{"compound": "MnPd8As2", "space_group": "Cm", "method": "ML-r²SCAN", "bulk modulus B0 [GPa]": 149}